Machine-learning estimates, not calculations

garnet Y3Al5O12, Mo in interstitial configuration [+1]; surrogate HSE06; activation energy for migration 1.06 eV
BeO in P63mc, Ru interstitial in charge state +3, wurtzite; ML-r2SCAN; kinetic barrier to long-range diffusion 2.32 eV
WS2 in P63/mmc, interstitial Sn diffusion, bulk 2H, charge +1; surrogate HSE06; migration barrier 1.37 eV
ZnO in P63mc, mobile interstitial P in charge state -1, wurtzite; estimated HSE06; kinetic barrier to long-range diffusion 1.19 eV
Y2O3 in Ia-3, -1 state of Co on interstitial sites, bixbyite; surrogate r2SCAN; long-range migration barrier 1.22 eV
TaC in Fm-3m, vanadium migration by the vacancy mechanism, rock-salt, on C's site, paired with a vacancy of C; estimated DFT-r2SCAN; migration barrier 4.22 eV
Al2O3 in R-3c, Br migration by the interstitial mechanism, corundum, charge +3; ML-HSE06; rate-limiting migration barrier 2.71 eV
LaAlO3, 0 state of S_int, rhombohedral; ML-r2SCAN; activation energy for migration 1.25 eV
α-quartz SiO2, P_O bound to a nearest-neighbour O vacancy with charge -1; ML-estimated HSE06; activation energy for migration 5.08 eV
Si, interstitial Nb atoms [-1], diamond-cubic; ML-predicted HSE06; energy barrier for diffusion (excluding formation) 2.12 eV
WC-type TaN, N-site Ru with an adjacent N vacancy; surrogate r2SCAN; rate-limiting migration barrier 4.88 eV
BN, Co interstitial, q = +2, hexagonal; surrogate r2SCAN; migration barrier 0.43 eV
SnO, C_O–V_O complex carrying total charge +2, tetragonal; surrogate r2SCAN; kinetic barrier to long-range diffusion 1.44 eV
C in Fd-3m, Te on the C site paired with a C vacancy [-2], diamond-cubic; estimated r2SCAN; diffusion barrier 9.88 eV
SiC in P63mc, P migration by the interstitial mechanism, 4H, charge +2; surrogate HSE06; migration enthalpy 1.69 eV
TiO2 in I41/amd, Zn(Ti) diffusing via V(Ti) carrying total charge -4, anatase; estimated r2SCAN; long-range migration barrier 2.28 eV